Estimates from a network trained on simulations for possibly hypothetical materials:

Cu4Tl3CsP4O20 (space group No. 8) by ML-DFT-r2SCAN → hole mass 7 m_0
interface of InGaAs (In content 18.75%) with AlGaAs (Al content 68.75%), coherently strained to (001)-oriented GaAs by ML-HSE06 with spin–orbit coupling (remark: this method failed a lab check) → CBM of Al0.6875Ga0.3125As relative to In0.1875Ga0.8125As 0.5 eV
Pd3OMg (space group P-3m1) by ML-DFT (LDA) → shear modulus of elasticity 48 GPa
antimony(III) fluoride (space group No. 62), (112)-oriented surface by ML-r2SCAN+rVV10 → surface energy σ 0.3 J/m2
Bi2Ga6Ca9Ba3P16 (space group No. 12), (10-2)-oriented surface, from the bulk band edges by ML-DFT-r2SCAN → ionisation energy 3.7 eV
K2SeBr4 (space group No. 139) by ML-HSEsol → total (electronic + ionic) dielectric constant 9
Ho2Co7B3 (space group P3m1) by ML-DFT-r2SCAN (remark: 4f levels left out) → estimated band gap 0.0 eV
Rb3Ca3W3IO17 (space group P-1) by ML-DFT-HSE06 → estimated band gap 4.8 eV
Sn2AuPt2Te2 (space group No. 164) by ML-DFT-r2SCAN → plasma energy ħω_p 4.5 eV
melt-quenched amorphous (Al0.67La0.33)2O3 by ML-r2SCAN with HSE06's shift (remark: a learned potential made the glass; this method failed a lab check) → estimated optical band gap (Tauc) 6.0 eV
NiB on O-terminated diamond(001) by ML-DFT-r2SCAN → specific interface energy γi -1.4 J/m2
strontium(111)/Si-terminated lanthanum oxyorthosilicate (010) stack by ML-r2SCAN+rVV10 (remark: this method failed a lab check) → work of separation (WoS) 0.9 J/m2
Zn6Au3La2 (space group No. 189) by ML-DFT-r2SCAN → shear modulus of elasticity 17 GPa
nickel ditelluride–1L-MoSSe (Se side down) interface by ML-r2SCAN+rVV10 with HSE06 band edges (remark: this method failed a lab check) → electron Schottky barrier 1.0 eV
Ca3Cu9Au2 (space group Immm) by ML-DFT-r2SCAN → E_f -0.2 eV atom⁻¹
Ga3CuHf3 (space group No. 12) by ML-DFT-r2SCAN → shear modulus of elasticity 79 GPa